Surrogate-model predictions

Formula & Method & Remark & Interfacial work of separation [J/m^2] \\
\hline
Fm-3m Ag(100) on Im-3 CoSb3(110) & surrogate r2SCAN+rVV10 & this method failed a lab check: work of separation & 1.58 \\